Estimated by a model fitted to DFT

zincblende zinc telluride, Wᵢ migration, charge state 0
functional: ML-predicted HSE06
migration barrier: 1.26 eV

zircon-type ZrSiO₄, Sᵢ migration, charge state +2
functional: estimated r2SCAN
migration barrier: 1.38 eV

cubic diamond (carbon), N–Cl defect pair (N(C)–Clᵢ)
functional: ML-estimated HSE06
remark: shallow levels aren't counted
(2+/+) thermodynamic transition level above the valence band edge: 0.64 eV

molybdenite (molybdenum disulfide) (space group P6₃/mmc), C–Sn defect pair (C(S)–Sn(Mo))
functional: ML-HSE06
remark: shallow levels aren't counted
(-/2-) thermodynamic transition level above the valence band edge: 0.81 eV

tetragonal strontium titanate, Asᵢ migration, charge state +5
functional: ML-r2SCAN
migration barrier: 1.84 eV

wurtzite zinc oxide, Sr–Ti defect pair (Sr(Zn)–Ti(Zn))
functional: ML-estimated HSE06
complex binding energy for (Sr(Zn)–Ti(Zn)) (q = +1) from Sr(Zn) (q = 0) + Ti(Zn) (q = +1) (isolated defects minus complex): 0.06 eV

wurtzite aluminum nitride (space group P6₃mc), Be–Cl defect pair (Be(Al)–Cl(N))
functional: ML-HSE06
complex binding energy for (Be(Al)–Cl(N)) (q = +1) from Be(Al) (q = -1) + Cl(N) (q = +2) (isolated defects minus complex): 2.26 eV

3C-SiC (space group F-43m), interstitial Li next to interstitial O
functional: ML-estimated HSE06
complex binding energy for EF at midgap (isolated defects minus complex): 0.66 eV